Surrogate-model predictions

ferroelectric orthorhombic hafnium oxide, niobium–beryllium complex (Nb$_\text{Hf}$–Be$_\text{i}$) by ML-predicted HSE06 hybrid DFT → E$_{bind}$ for neutral pair from neutral constituents (> 0 is attractive) 0.59 eV
wurtzite gallium nitride (space group P6$_{3}$mc), niobium–tin complex (Nb$_\text{Ga}$–Sn$_\text{Ga}$) by ML-estimated HSE06 hybrid DFT (remark: shallow levels aren't counted) → (3+/2+) charge transition level above the VBM 1.61 eV
monoclinic zirconia, indium–silicon complex (In$_\text{Zr}$–Si$_\text{Zr}$) by estimated HSE06 hybrid DFT (remark: shallow levels aren't counted) → (0/1-) charge transition level above the VBM 0.98 eV
4H-silicon carbide, beryllium–titanium complex (Be$_\text{Si}$–Ti$_\text{C}$) by ML-estimated HSE06 hybrid DFT → E$_{bind}$ for p-type limit, E$_{F}$ = E$_{v}$ (> 0 is attractive) 3.01 eV
monoclinic gallium oxide, hafnium–nickel complex (Hf$_\text{Ga}$–Ni$_\text{i}$) by ML-predicted HSE06 hybrid DFT → E$_{bind}$ for (Hf$_\text{Ga}$–Ni$_\text{i}$)$^{•••}$ from Hf$_\text{Ga}^{•}$ + Ni$_\text{i}^{••}$ (> 0 is attractive) -0.95 eV
α-alumina, nitrogen–phosphorus complex (N$_\text{O}$–P$_\text{Al}$) by ML-HSE06 hybrid DFT → E$_{bind}$ for E$_{F}$ = E$_{v}$ + E$_{g}$/2 (> 0 is attractive) 2.47 eV
α-quartz silica (space group P3$_{2}$21), selenium–hydrogen complex (Se$_\text{O}$–H$_\text{i}$) by estimated HSE06 hybrid DFT → E$_{bind}$ for E$_{F}$ = E$_{v}$ + E$_{g}$/2 (> 0 is attractive) 0.43 eV
diamond cubic silicon, silver–cobalt complex (Ag$_\text{Si}$–Co$_\text{i}$) by ML-predicted HSE06 hybrid DFT (remark: shallow levels aren't counted) → (1+/0) charge transition level above the VBM 0.39 eV